| Crystal | Space group | Functional | Remark | Result |
|---|---|---|---|---|
| monoclinic Mg2TiSe3 | C2/m | ML-r²SCAN | - | lowest plasma frequency ω_p 0.41 eV |
| tetragonal V2NiRu | P4/mmm | ML-r²SCAN | probably metallic, and in good metals electrons carry most of the heat | minimum phonon thermal conductivity 1.33 W/(m K) |